Surrogate-model predictions for real and hypothetical materials (not first-principles results)

Within ML-r2SCAN, rhombohedral Pd₂Y₂Zn₃ (R3̄, No. 148) is found to have a heat of formation of -0.65 eV atom⁻¹.

hexagonal Al₅Ca₃La₃O₁₅ (P6₃mc, No. 186) was studied in ML-r2SCAN, where its static dielectric constant κ equals 17.2.

Co₆₆Al₁₂B₂₂ metallic glass (at.%) was studied in ML-r2SCAN (remark: a learned potential made the glass), where its mass density ρ_m equals 7.46 g/cm³.

a-La₀.₃₆Al₀.₃₃Si₀.₃₁O₀.₈₄N₀.₅₄ was studied in an ML model of a learned potential, where its ρ_mass equals 4.45 g/cm³.

a-SiO₂–Sc₂O₃–B₂O₃–Al₂O₃ (76.5 mol% SiO₂, 11.1 mol% Sc₂O₃, 6.2 mol% B₂O₃, 6.2 mol% Al₂O₃) was studied in ML-r²SCAN+rVV10 (remark: a learned potential made the glass), where its mass density ρ_m equals 2.51 g/cm³.

monoclinic Cu₄Pt₇ (C2/m, No. 12) was studied in ML-r2SCAN, where its shear modulus μ equals 72 GPa.

Ag₆₇As₃₃ metallic glass (at.%) was studied in ML-r²SCAN with HSE06's shift (remark: a learned potential made the glass; this method failed a lab check), where its predicted Tauc optical gap equals 1.17 eV.

Within ML-PBEsol+SOC, tetragonal CHf₂N (P4/mmm, No. 123) is found to have a bulk resistivity at room temperature of 11.3 uOhm cm.